Estimates for ideal, clean interfaces

## cubic RuAl(110)/rhombohedral Ca$_{2}$AsI(0001) stack
ML-predicted r2SCAN+rVV10 results
remark: this method failed a lab check: work of separation
ideal work of separation: 0.57 J/m^2

## face-centered cubic Pt(110)/cubic SrPd$_{2}$(100) stack
ML-predicted r2SCAN+rVV10 results
ideal work of separation: 3.46 J/m^2

## tetragonal Zr$_{3}$GeO$_{8}$(001)/trigonal CdAs$_{2}$O$_{6}$(10-10) stack
ML-predicted r2SCAN+rVV10 results
ideal work of separation: 2.39 J/m^2

## tetragonal YSi$_{2}$(101)/orthorhombic CoGe$_{2}$(111) stack
ML-predicted r2SCAN+rVV10 results
ideal work of separation: 2.17 J/m^2

## Ibam Ba2ZnSb2(110) on P42/mnm TiO2(110)
ML-predicted r2SCAN+rVV10 results
ideal work of separation: 0.78 J/m^2

## SiO$_{2}$(001) (P4$_{1}$2$_{1}$2)/orthorhombic CdP$_{2}$(010) stack
ML-predicted r2SCAN+rVV10 results
ideal work of separation: 1.78 J/m^2

## orthorhombic CoB(001)/SiC(111)B (F-43m) stack
ML-predicted r2SCAN+rVV10 results
remark: this method failed a lab check: work of separation
ideal work of separation: 4.55 J/m^2

## P63/mmc Ti2GaN(0001) on C2/m Zn2V2O7(110)
ML-predicted r2SCAN+rVV10 results
remark: this method failed a lab check: work of separation
ideal work of separation: 4.27 J/m^2

## cubic LaS(100)/tetragonal InGaSb$_{2}$(001) [zincblende (100)] stack
ML-predicted r2SCAN+rVV10 results
remark: this method failed a lab check: work of separation
ideal work of separation: 1.28 J/m^2

## Cmcm Hf3AlN(001) on I41md NbP(001)
ML-predicted r2SCAN+rVV10 results
ideal work of separation: 3.64 J/m^2

## tetragonal CoGa$_{3}$(001)/cubic BaMoO$_{3}$(100) stack
ML-predicted r2SCAN+rVV10 results
ideal work of separation: 2.21 J/m^2

## Ir(001) on VSi2(0001) (C40 structure)
ML-predicted r2SCAN+rVV10 results
remark: this method has passed no lab check, and failed one on pairs that react
ideal work of separation: 5.66 J/m^2

## B1 HoAs(100)/tetragonal NbAs(001) stack
ML-predicted r2SCAN+rVV10 results
ideal work of separation: 2.42 J/m^2

## P-3m1 PdTe2(0001) on C2/c ZnSiO3(100)
ML-predicted r2SCAN+rVV10 results
remark: this method failed a lab check: work of separation
ideal work of separation: 0.53 J/m^2

## orthorhombic SrCO$_{3}$(001)/orthorhombic Ag$_{2}$SO$_{4}$(001) stack
ML-predicted r2SCAN+rVV10 results
ideal work of separation: 0.81 J/m^2

## Pm-3m FeRh(110) on P63/mcm Ti5Si3(10-10)
ML-predicted r2SCAN+rVV10 results
ideal work of separation: 4.36 J/m^2